A fitted model's guesses for real and hypothetical materials

We ran ML-r²SCAN on Sr6Co6Cu26Ge7C3 (P4/nmm) and found that its plasma frequency is 2.4 eV.